- AgSn2As3 (space group Cc): ML-r2SCAN+rVV10 plasma energy ħω_p 0.59 eV